compound & space group & case & method & remark & result \\
\hline
Zn4GaCo & C2/m & (31-2) surface & ML-DFT-r2SCAN & - & workfunction 4.45 eV \\
BaPdAs & P-6m2, no. 187 & (10-11)-oriented surface & ML-RPBE & - & RPBE adsorption energy of H -0.14 eV \\
Y$_{2}$ScAlZn$_{3}$ & C222, no. 21 & (001)-oriented surface & ML-DFT-r2SCAN & - & workfunction 3.53 eV \\
In0.375Ga0.625As/In0.25Al0.75As0.8125Sb0.1875 on InP(001) & - & - & ML-HSE06+SOC & this method failed a lab check & valence band offset E$_{v}$(In$_{0.375}$Ga$_{0.625}$As) − E$_{v}$(In$_{0.25}$Al$_{0.75}$As$_{0.8125}$Sb$_{0.1875}$) 0.19 eV \\
LaHoS$_{3}$ & P2$_{1}$/m, no. 11 & - & ML-DFT-HSE06 & 4f levels left out & estimated band gap E$_{g}$ 1.46 eV \\
Nb$_{2}$VMn$_{2}$ & R-3m, no. 166 & - & ML-DFT-r2SCAN & - & K$_{0}$ 127 GPa \\
interface of InGaAs (In content 56.25%) with In$_{0.875}$Al$_{0.125}$As$_{0.8125}$P$_{0.1875}$, pseudomorphic on Zn$_{0.25}$Cd$_{0.3125}$Mg$_{0.4375}$S$_{0.75}$Se$_{0.25}$(001) & - & - & ML-HSE06+SOC & this method failed a lab check & conduction band offset E$_{c}$(In$_{0.875}$Al$_{0.125}$As$_{0.8125}$P$_{0.1875}$) − E$_{c}$(In$_{0.5625}$Ga$_{0.4375}$As) 0.08 eV \\
Ti$_{3}$Si$_{3}$Ge$_{2}$Ru$_{2}$O$_{20}$ & P2$_{1}$, no. 4 & - & ML-DFT-r2SCAN & - & effective mass of holes 9.3 m₀ \\
C14H7Cl2FN2O3 & P-1 & - & ML-DFT-HSE06 & - & estimated band gap E$_{g}$ 3.16 eV \\
Y$_{2}$GaPd$_{3}$Sn$_{3}$ & Amm2, no. 38 & - & ML-DFT-r2SCAN & - & K$_{0}$ 104 GPa \\
BaY2NiO5 & Immm & (103) surface, from the bulk band edges & ML-DFT-HSE06 & - & ionization energy 5.28 eV \\
Pm-3m ScPt(110) on I41/amd SrCu2O2(100) & - & - & ML-r²SCAN+rVV10 & this method failed a lab check & work of separation 1.96 J/m² \\
MgSe$_{2}$ & Pa-3, no. 205 & Cl incorporated on the Se sublattice, in the growth limit that most favours this defect & ML-r²SCAN with HSE06 band edges & further charges may be stable & midgap formation energy 1.19 eV \\
Na$_{7}$AsS$_{6}$ & P2$_{1}$3, no. 198 & neutral vacancy on the Na sublattice, Na-rich growth conditions & ML-DFT-r2SCAN & - & energy of formation 3.05 eV \\
Pm-3m Fe4N(100) on R-3m RbSmS2(10-14) & - & - & ML-r²SCAN+rVV10 & this method failed a lab check & work of separation 1.41 J/m² \\
AuAlTe$_{2}$ & Ibam, no. 72 & vacancy on the Al sublattice & ML-r²SCAN+rVV10 with HSE06 band edges & further charges may be stable & (1+/0) donor level above the valence band 0.20 eV \\
Ba$_{2}$Au$_{4}$CuSb$_{3}$ & P-4m2, no. 115 & - & ML-DFT-r2SCAN & - & plasma frequency ω$_{p}$ 3.50 eV \\
amorphous SiO$_{2}$/HfO$_{2}$ with a mixed-oxide dipole layer (75% Mg, 25% Pr) & - & - & ML-DFT-r2SCAN & a learned potential made the glass; this method failed a lab check; the HfO2 is largely crystalline & threshold voltage shift -0.435 V \\
Dy$_{2}$TaVN$_{4}$ & P6$_{3}$/mmc, no. 194 & - & ML-DFT-r2SCAN & - & E$_{form}$ -1.58 eV per atom \\
MgV$_{2}$O$_{6}$ & Pbcn, no. 60 & - & ML-DD-r²SCANH with spin-orbit coupling & - & estimated band gap E$_{g}$ 3.93 eV \\
amorphous 57.5Y$_{2}$O$_{3}$–26.8ZrO$_{2}$–11SiO$_{2}$–4.7HfO$_{2}$ (mol%) & - & - & ML-DFT-r2SCAN & a learned potential made the glass & static k value 18.7 \\
AgBiO(SO4) & C2/c & - & ML-DFT-r2SCAN & - & estimated band gap E$_{g}$ 2.60 eV \\
Ti3Au on diamond(111) & - & - & ML-r²SCAN with HSE06 band edges & this method failed a lab check & barrier height Φ$_{Bn}$ 3.91 eV \\
K$_{3}$NaIr$_{4}$O$_{12}$ & R3, no. 146 & - & ML-DFT-r2SCAN & - & estimated band gap E$_{g}$ 0.09 eV \\